Surrogate-model predictions

We ran ML-predicted r2SCAN+rVV10 on Fm-3m yttrium monoselenide (100) on top of Fm-3m magnesium oxide (100) (remark: this method failed a lab check: work of separation) and found that its W_sep is 0.4 J m-2. When Fm-3m rhodium(100) on top of F-43m TbNiSb(110) is calculated with ML-predicted r2SCAN+rVV10 (remark: this method failed a lab check: work of separation), the W_sep is 3.63 J m-2. When Cmcm Y3Ge4(001) on top of I4/mcm dicobalt boride (110) is calculated with ML-predicted r2SCAN+rVV10, the W_sep is 3.49 J m-2. When P3121 IrGe4(0001) on top of R-3 Ba2BiSbO6(10-11) is calculated with ML-predicted r2SCAN+rVV10 (remark: this method failed a lab check: work of separation), the W_sep is 1.5 J m-2. When Pm-3m PrCd(110) on top of Fd-3m LaRh2(111) is calculated with ML-predicted r2SCAN+rVV10, the W_sep is 2.44 J m-2. We ran ML-predicted r2SCAN+rVV10 on Pmmn Ag3Sn(001) on top of Pnma lithium phosphate (100) (remark: this method failed a lab check: work of separation) and found that its W_sep is 0.52 J m-2. When R-3 calcium hexafluoroplatinate (01-12) on top of I41/amd Mg2NF(101) is calculated with ML-predicted r2SCAN+rVV10, the W_sep is 1.05 J m-2. We ran ML-predicted r2SCAN+rVV10 on Pnnm copper diselenide (101) on top of P-3m1 tin disulfide (0001) (remark: this method failed a lab check: work of separation) and found that its W_sep is 0.24 J m-2.